Estimated by a model fitted to DFT

We ran estimated HSE on the N_O-Cᵢ complex in theta-alumina (remark: shallow levels aren't counted) and found that its acceptor ionization energy (0/−) is 4.37 eV.